Estimates, from a fitted model

For each compound: ML-estimated band gap [electron volts]; ML-estimated room-temperature thermal conductivity [W/(m K)]
Rb2SbF5: 5.53, 0.83
rhombohedral KTbSe1.92S0.08 (space group R-3m): 2.95, 2.26
K3Al3Te2S9: 2.58, 1.02
SrScCuS0.96O2.04: 3.00, 2.19
Na0.96Li0.04SbS2: 1.63, 1.13
AgGaS0.51Se1.49: 2.00, 0.65
orthorhombic CsRb2Au0.97Sm0.03O2 (space group Pnma): 2.23, 0.60
LiBi3(IO2)2: 2.41, 0.89
RbTaMoO6: 3.25, 1.74
La2SeS1.4Te0.6: 2.04, 1.46
BaSbH7C2O8: 4.08, 1.07
NiBr1.6Cl0.4: 2.84, 2.65
LaBaO4: 3.71, 2.02
Cd0.84Zn0.16Se: 1.80, 3.19
Fe0.051Pt0.119ZrSe2: 0.63, 1.56
Nd10Te14O: 1.11, 0.90
KTa3NiO9: 3.33, 2.50
MgAgAsO3: 3.15, 1.27
Ba0.999Eu0.001BrCl: 6.93, 1.06
Au0.07Pd0.93Se2: 0.62, 6.4
Zn2YNbO6 (space group Fm-3m): 3.62, 2.36
rhombohedral Ge3Bi2Te5.8Se0.2 (space group R-3m): 0.30, 0.73
KP3(TeO6)2: 4.47, 1.80
Rb2Mo3S3O16: 3.00, 1.76
La2Ga4Se9: 1.99, 0.95
Cs2K2Pd3Br10: 1.64, 0.59
LiF15: 4.51, 1.66
LiCs3(ReO3)2: 1.50, 1.30
Hg4InAs2.58Br3.42: 1.74, 0.467
Tl2In2SeS2.7Te0.3: 2.08, 0.483
KCaCl3O6: 3.80, 1.46
Sr2AsNO3: 3.57, 1.89